| Compound | Space group | Method | Interband ε2 (0.75 eV) |
|---|---|---|---|
| Pt5SnSi | P4/mmm | ML-r2SCAN | 23.2 |